Rough figures, taken from calculations and perturbed at random.

Within approximate DFT (r2SCAN), the grain boundary segregation free energy for Li in Ti at 550 K comes to 0.0 eV.
The approximate DFT (r2SCAN) functional places the E$_{seg}$ at the most stable site for the Pd(Li) alloy at 800 K at -0.05 eV.
Checked the approximate hybrid DFT (HSE06) ε(+/0) − E$_{v}$ for N on O's site next to Y on Zr's site in ZrSiO4 (I41/amd) (remark: the host may rearrange around N_O–Y_Zr(+1)) and got 1.2 eV.
According to approximate r2SCAN+rVV10 with HSE06 band edges, the φ$_{Bn}$ for Pm-3m Ti3AlN(100) on I41/amd ZrSiO4(110) (remark: this method failed a lab check: a barrier's change between two metals on one substrate) equals about 1.2 eV.
Modelling Cd in place of Al or Ga at the interface of Al0.25Ga0.75As on GaAs(001) (1.56×10¹⁴ per cm²) with approximate hybrid DFT (HSE06), one finds that the E(Ga site, 1st atomic layer of GaAs) − E(main interface site) is about 0.0 eV.
The approximate r2SCAN+rVV10 with HSE06 band edges value of the φ$_{Bp}$ for monolayer BiOI on PtTe (remark: this method failed a lab check: a barrier's change between two contacts, against spectra) is about 2.44 eV.
Estimated binding energy of the complex (positive if bound) for neutral defects for a pair made of a W dopant on a Hf site and a Si dopant on a Hf site in monoclinic HfO$_{2}$ (P2$_{1}$/c, #14) (approximate hybrid DFT (HSE06)): -0.46 eV.
In approximate DFT (r2SCAN), the maximum saddle-point energy of jumps in which the solute moves associated with migration of the $\mathrm{C_{N}}$–$\mathrm{Vac_{N}}$ pair in zinc-blende BN (neutral charge state) is about 6.84 eV.
Question: For a pair made of a Zr dopant on an Al site and a Zr dopant on an Al site in AlN, what is the ε(0/-) − E$_{v}$ in approximate PBE0? Answer: 4.9 eV.
In approximate HSE06+SOC, the band offset VBM(In$_{0.0625}$Ga$_{0.9375}$As$_{0.875}$Sb$_{0.125}$) − VBM(Al$_{0.125}$Ga$_{0.875}$As) associated with an In$_{0.0625}$Ga$_{0.9375}$As$_{0.875}$Sb$_{0.125}$/AlGaAs (Al content 12.5%) heterostructure, strained to GaAs (001) is 0.28 eV.
For the band offset CBM(KTaO$_{3}$) − CBM(CaZrO$_{3}$) of a CaZrO$_{3}$/KTaO$_{3}$ heterostructure, strained to NdScO$_{3}$ (001) (remark: this method failed a lab check: barrier for electrons), approximate dielectric-dependent hybrid+SOC yields -2.08 eV.
